ML estimates for materials that may not exist (not simulated directly).

ML-G0W0 with spin-orbit coupling run on rhombohedral Sr₂Nb₄S₃O₂₁ (space group R3c) finished: estimated E_gap = 5.02 eV
ML-HSE06 run on orthorhombic Ca₃Mn₂WO₉ (space group Fmmm) finished: estimated E_gap = 1.55 eV
ML-HSE06 run on orthorhombic In₁₂H₁₂GdCoO₁₂ (space group C222₁) finished: estimated E_gap = 1.72 eV
ML-HSE06 run on CaSbS2F (space group P4/nmm) finished: estimated E_gap = 0.30 eV
ML-HSE06 run on AmMoSbO7 (space group P4mm) finished: estimated E_gap = 2.08 eV
ML-HSE06 run on tetragonal SnTa₂Te₄ (space group P4/m) finished: estimated E_gap = 0.03 eV
ML-G0W0 with spin-orbit coupling run on Ag2Ge2Sb2Se5Te (space group P21) finished: estimated E_gap = 1.21 eV
ML-HSE06 run on tetragonal Ag₂CuSbS₄ (space group I-42m) finished: estimated E_gap = 0.65 eV
ML-HSE06 run on Mn3V3Fe2IrO14 (space group I4mm) finished: estimated E_gap = 1.86 eV
ML-HSE06 run on orthorhombic CsY₂CuTeSe₃ (space group Cmcm) finished: estimated E_gap = 1.69 eV
an ML model of an optimally tuned hybrid with spin-orbit coupling run on rhombohedral AgCdCl₃ (space group R-3) finished: estimated E_gap = 4.79 eV
ML-HSE06 run on monoclinic MgNiAg₄Ge₂S₈ (space group Cm) finished: estimated E_gap = 1.84 eV
ML-HSE06 run on orthorhombic Sn₂CuTiSe₅ (space group Cmc2₁) finished: estimated E_gap = 0.00 eV
ML-HSE06 run on trigonal Li₅YTe₃ (space group P-3m1) finished: estimated E_gap = 0.00 eV
ML-HSE06 run on Sr2Hf4BeCuO12 (space group P21/c) finished: estimated E_gap = 3.76 eV
ML-HSE06 run on Y12MoTa3O28 (space group P2) finished: estimated E_gap = 2.09 eV
ML-HSE06 run on orthorhombic V₄Zn₄In₆Fe₂Se₂₁ (space group Fmm2) finished: estimated E_gap = 1.51 eV
an ML model of an optimally tuned hybrid with spin-orbit coupling run on Ca9As2Se6 (space group P-31m) finished: estimated E_gap = 2.02 eV
ML-HSE06 run on AsN2Se2 (space group C2/m) finished: estimated E_gap = 0.05 eV
ML-HSE06 run on FrBiSnS3 (space group P21/m) finished: estimated E_gap = 1.80 eV
ML-HSE06 run on tetragonal BiZnS₄ (space group P-42₁m) finished: estimated E_gap = 0.28 eV
ML-HSE06 run on triclinic K₈As₂O (space group P-1) finished: estimated E_gap = 0.93 eV
ML-HSE06 run on triclinic MgCuBr₃ (space group P1) finished: estimated E_gap = 3.59 eV
ML-HSE06 run on monoclinic CsNaAg₂Sn₂Te₄ (space group C2) finished: estimated E_gap = 1.16 eV
ML-HSE06 run on orthorhombic Ca₂GaCeTe₅ (space group Cmc2₁) finished: estimated E_gap = 1.07 eV
ML-HSE06 run on cubic Au₂LiRhF₆ (space group Fm-3m) finished: estimated E_gap = 2.70 eV
an ML model of an optimally tuned hybrid run on tetragonal tristrontium aluminate (space group I4/mmm) finished: estimated E_gap = 4.90 eV
ML-HSE06 run on tetragonal Mg₄Sb₂Te (space group I-42d) finished: estimated E_gap = 1.77 eV
ML-HSE06 run on orthorhombic CsNiYS₃ (space group Cmce) finished: estimated E_gap = 2.10 eV
ML-HSE06 run on monoclinic Cu₂Zn₂S₃I₁₂ (space group C2/m) finished: estimated E_gap = 1.82 eV
ML-HSE06 run on rhombohedral GaSi₂AsTe₆ (space group R3) finished: estimated E_gap = 0.99 eV
ML-HSE06 run on orthorhombic Ti₂CuN (space group Cmcm) finished: estimated E_gap = 0.00 eV